Output of a DFT surrogate for known or invented materials

- (Al$_2$O$_3$)$_{0.37}$(ZrO$_2$)$_{0.519}$(La$_2$O$_3$)$_{0.111}$ glass: ML-r2SCAN+rVV10 (remark: a learned potential made the glass) volumetric mass density 4.65 g/cm3
- Cr4 Cu2 Fe3 Hf6 In5 in I4mm: ML-r²SCAN ħω_p 2.37 eV
- SnSbAsO6 in P21, (013) surface: ML-r²SCAN IP 6.73 eV
- a-SiO$_2$/(Tl,Sc)O$_x$/a-HfO$_2$ (Tl:Sc = 75:25 in the interlayer): ML-r²SCAN (remark: a learned potential made the glass; this method failed a lab check; the HfO2 is largely crystalline) ΔVt -1.001 V